| compound | symmetry | system | theory | remark | result |
|---|---|---|---|---|---|
| Co₂FeGa(100) (Fm3̄m)/Dy₂O₃(110) (Ia3̄) Schottky contact | - | - | ML-r2SCAN+rVV10 with HSE06 band edges | this method failed a lab check; 4f levels left out | n-type SBH 1.7 eV |
| Ra3Gd4O9 | Cc | - | ML-DFT-HSE06 | without LO-TO splitting | highest phonon wavenumber at q = 0 (without LO–TO splitting) 630 cm^-1 |
| TiW(110) (Fd3̄m) [bcc (110)]/KO(111) (Cmce) Schottky contact, coincidence cell 3 | - | - | ML-r2SCAN+rVV10 with HSE06 band edges | this method failed a lab check | n-type SBH 3.3 eV |
| GaAs | F-43m | As migration by the interstitial mechanism, path: the easiest | ML-r2SCAN+rVV10 on a learned potential's paths | - | migration barrier Em 0.4 eV |
| ZrO₂(101) (P4₂/nmc)/SrTe(100) (Fm3̄m) heterointerface | - | - | ML-r2SCAN+rVV10 with HSE06 band edges | - | VBM of ZrO₂ relative to SrTe -3.3 eV |
| Sb₂Se₃(100) (Pnma)/Cu₂ZnSnS₄(100) (I4̄) heterointerface | - | - | ML-r2SCAN+rVV10 with HSE06 band edges | - | VBM of Sb₂Se₃ relative to Cu₂ZnSnS₄ 0.0 eV |
| NiZnF₄ | #109 | - | ML-r2SCAN+U | - | elastic shear modulus 41 GPa |
| Ga₄TiTa₄Si₃O₂₄ | #15 | - | ML-DFT-HSE06 | - | ion-clamped dielectric constant 3.9 |
| VPbO₄(0 0 1) surface | #8 | from the bulk band edges | ML-DFT-HSE06 | - | IP 7.2 eV |
| Cu₂Cr₇Sr₂O₂₁ | #26 | - | ML-DFT-r2SCAN | - | elastic shear modulus 30 GPa |
| Pd₂RuFe(0 0 1) surface | #139 | - | ML-r2SCAN+rVV10 | - | surface energy 2.3 J/m2 |
| NaScO2 | R-3m | - | ML-r2SCAN+rVV10 | - | formation energy -3.2 eV per atom |
| amorphous Si54Ba32Y14 oxynitride with 39% N | - | - | ML-r2SCAN+rVV10 | a learned potential made the glass | E 79 GPa |
| Tl₄NaRb₂KBr₈ | #2 | - | ML-r2SCAN+rVV10 | - | formation energy -1.4 eV per atom |
| KPN₂(1 1 4) surface | #122 | - | ML-r2SCAN+rVV10 | - | IP 3.9 eV |
| a-Sn₀.₇In₀.₁₉Zn₀.₀₆Hf₀.₀₅Ox | - | - | ML-DFT-r2SCAN | a learned potential made the glass | static k value 15 |
| a-Al₀.₈₄H₀.₁₆ (2.223 g/cc) | - | - | ML-r2SCAN+rVV10 | a learned potential made the glass | E 94 GPa |
| Ti₂Sc₂O₇(1 0 0) surface | #15 | - | ML-r2SCAN+rVV10 | - | surface energy 1.3 J/m2 |
| Si2Te3 | C2/c | (11-1) surface | ML-DFT-r2SCAN | - | surface energy 0.1 J/m2 |
| GdLiSb | #129 | - | ML-r2SCAN+D4 | - | bulk modulus B 53 GPa |
| Hf₂BaCs₆O₁₀ | #1 | - | ML-DFT-r2SCAN | - | ion-clamped dielectric constant 3.0 |
| Pt₆MgY | #123 | - | ML-DFT-r2SCAN | - | formation energy -0.8 eV per atom |
| In₀.₃₇₅Al₀.₆₂₅As₀.₁₈₇₅Sb₀.₈₁₂₅–GaAsSb (75% Sb) heterointerface, (001) orientation, at the in-plane lattice constant of GaSb | - | - | ML-HSE06+SOC | this method failed a lab check | VBM of In₀.₃₇₅Al₀.₆₂₅As₀.₁₈₇₅Sb₀.₈₁₂₅ relative to GaAs₀.₂₅Sb₀.₇₅ -0.2 eV |
| NaCl(100) (Fm3̄m) covered by SrF₂(111) (Fm3̄m) | - | - | ML-r2SCAN+rVV10 | this method failed a lab check | work of separation W_sep 0.3 J/m2 |